| Crystal | Symmetry | Case | Functional | κ$_{lat}$ without phonon-isotope scattering [W/mK] |
|---|---|---|---|---|
| C18H12F4 | P-1 | at 300 K | ML-r2SCAN+rVV10 | 1.69 |